Estimates for ideal, clean interfaces

{"compound": "Fddd TiSi2(010) on P4/nmm LaSF(001)", "method": "estimated r2SCAN+rVV10", "remark": "this method failed a lab check: work of separation", "interface separation energy [J m⁻²]": 1.07}
{"compound": "cubic Na(100)/hexagonal BaAgP(10-10) interface", "method": "estimated r2SCAN+rVV10", "remark": "this method failed a lab check: work of separation", "interface separation energy [J m⁻²]": 0.64}
{"compound": "monoclinic TiO(201)/cubic Pt(100) interface", "method": "estimated r2SCAN+rVV10", "interface separation energy [J m⁻²]": 4.44}
{"compound": "cubic Th(100)/orthorhombic RbO(013) interface", "method": "estimated r2SCAN+rVV10", "remark": "this method failed a lab check: work of separation", "interface separation energy [J m⁻²]": 0.52}
{"compound": "monoclinic Ta2Te3(20-1)/rhombohedral NaYS2(0001) interface", "method": "estimated r2SCAN+rVV10", "remark": "this method failed a lab check: work of separation", "interface separation energy [J m⁻²]": 0.34}
{"compound": "cubic Ti3AlN(100)/hexagonal SrAg5(10-10) interface", "method": "estimated r2SCAN+rVV10", "interface separation energy [J m⁻²]": 2.09}
{"compound": "cubic Ac(111)/cubic Co2MnGe(111) interface", "method": "estimated r2SCAN+rVV10", "interface separation energy [J m⁻²]": 3.59}
{"compound": "hexagonal NaO(10-10)/cubic CdSe(110) interface", "method": "estimated r2SCAN+rVV10", "interface separation energy [J m⁻²]": 1.11}
{"compound": "cubic Pd(100)/rhombohedral SrNiF6(11-20) interface", "method": "estimated r2SCAN+rVV10", "remark": "this method failed a lab check: work of separation", "interface separation energy [J m⁻²]": 1.37}
{"compound": "hexagonal C(0001)/cubic Ir2P(100) interface", "method": "estimated r2SCAN+rVV10", "interface separation energy [J m⁻²]": 0.8}
{"compound": "Pnma SrHfO3(010) on Pa-3 PtAs2(100)", "method": "estimated r2SCAN+rVV10", "interface separation energy [J m⁻²]": 1.13}
{"compound": "orthorhombic NiSi(011)/orthorhombic Fe3C(010) interface", "method": "estimated r2SCAN+rVV10", "interface separation energy [J m⁻²]": 3.58}
{"compound": "cubic Au(111)/cubic PdAs2(110) interface", "method": "estimated r2SCAN+rVV10", "interface separation energy [J m⁻²]": 1.71}
{"compound": "K(110) on an O-terminated delafossite-structured PdCoO2(0001) substrate", "method": "estimated r2SCAN+rVV10", "remark": "this method has passed no lab check, and failed one on pairs that react", "work of interfacial separation per unit area [J m⁻²]": 2.74}
{"compound": "trigonal TiTe2(0001)/orthorhombic MoGe2(101) interface", "method": "estimated r2SCAN+rVV10", "interface separation energy [J m⁻²]": 0.95}
{"compound": "hexagonal LiPd(10-11)/orthorhombic K2PtS2(011) interface", "method": "estimated r2SCAN+rVV10", "remark": "this method failed a lab check: work of separation", "interface separation energy [J m⁻²]": 0.75}